Calculated results with some random noise added

When Mn migration by the interstitial mechanism in TiO2 (space group I41/amd) (anatase, charge +3, unpaired electrons: 4) is calculated with approximate DFT (r2SCAN), the migration energy (Em) for three-dimensional transport is 0.57 eV. We ran approximate hybrid DFT (HSE06) on the Li-vacancy pair (Li_Zn–V_In) in monoclinic IGZO (space group P2/m, no. 10) (atomically ordered alloy) (remark: Li_Zn–v_In can rearrange into a lower defect) and found that its complex binding energy (Li_Zn[−1] + V_In[−2] → (Li_Zn-V_In)[−3], positive if bound) is -0.69 eV. When the N-Ta pair (N_Se–Ta_W) in 2H-tungsten diselenide (space group P6_3/mmc, no. 194) is calculated with approximate hybrid DFT (HSE06), the complex binding energy (N_Se[0] + Ta_W[−1] + h⁺ → (N_Se-Ta_W)[0], positive if bound) is 0.48 eV. When Li on Be's site next to a vacancy of O in wurtzite BeO (space group P63mc) is calculated with approximate hybrid DFT (HSE06), the ε(0/+1) − Ev is 4.43 eV. When the Si-Ti pair (Si_Al–Ti_Al) in α-alumina is calculated with approximate hybrid DFT (HSE06) (remark: some electrons of Si_Al(-3) may be the host's own), the complex binding energy (Si_Al[−3] + Ti_Al[−1] → (Si_Al-Ti_Al)[−4], positive if bound) is -0.09 eV. We ran approximate hybrid DFT (HSE06) on the O-O pair (O_N–O_N) in zinc-blende boron nitride and found that its ε(0/+2) − Ev is 4.26 eV. We ran approximate hybrid DFT (HSE06) on Sn on C's site next to a vacancy of C in C (space group Fd-3m) and found that its complex binding energy (Sn_C[0] + V_C[−1] → (Sn_C-V_C)[−1], positive if bound) is 9.27 eV. When vacancy-mediated Fe diffusion on the Ga sublattice in gallium arsenide (3- charge state, unpaired electrons: 5) is calculated with approximate DFT (r2SCAN), the migration energy (Em) for three-dimensional transport is 2.87 eV. We ran approximate hybrid DFT (HSE06) on Si on La's site next to Sr on La's site in hexagonal La2O3 (space group P-3m1) and found that its complex binding energy (neutral pair from neutral constituents, positive if bound) is 4.43 eV. We ran approximate hybrid DFT (HSE06) on Ta migration by the interstitial mechanism in AlN (space group P63mc) (wurtzite, charge +2, unpaired electrons: 1) and found that its Em in the (0 0 1) plane is 1.54 eV. When the C-Ta pair (C_O–Ta_Hf) in o-hafnium oxide (space group Pca2_1, no. 29) is calculated with approximate hybrid DFT (HSE06) (remark: the host may rearrange around C_O–Ta_Hf(+5)), the ε(+3/+5) − Ev is 2.85 eV. When the Sb-vacancy pair (Sb_Si–V_Ge) in zinc-blende SiGe (atomically ordered alloy) is calculated with approximate hybrid DFT (HSE06) (remark: Sb_Si–v_Ge(0) can rearrange into a lower defect; Sb_Si–v_Ge(-1) can rearrange into a lower defect; Sb_Si–v_Ge can rearrange into a lower defect), the acceptor ionization energy (−1/0) is -0.09 eV. When the F-Si pair (F_O–Si_Al) in rhombohedral lanthanum aluminate (space group R-3c, no. 167) is calculated with approximate hybrid DFT (HSE06) (remark: at or just beyond a band edge in HSE06), the ε(0/+2) − Ev is 5.64 eV. We ran approximate hybrid DFT (HSE06) on the Na-Na pair (Na_Zn–Na_Zn) in zinc oxide (remark: a level of Na_Zn may be missing) and found that its complex binding energy (neutral pair from neutral constituents, positive if bound) is 0.43 eV. When the In-O pair (In_Ga–O_i) in β-gallium oxide is calculated with approximate hybrid DFT (HSE06), the complex binding energy (neutral pair from neutral constituents, positive if bound) is -0.24 eV. When Br diffusing interstitially in silicon (1+ charge state) is calculated with approximate hybrid DFT (HSE06) (remark: The program warned of excitonic_instability at the lowest form or on the highest hop, so an electronic state may not be the lowest; At the highest saddle the closed shell isn't the lowest electronic state; If the spin changes on the way, to 2 unpaired electrons, the barrier in r2SCAN in the smaller cell could be as low as 1.60 eV), the migration energy (Em) for three-dimensional transport is 1.88 eV.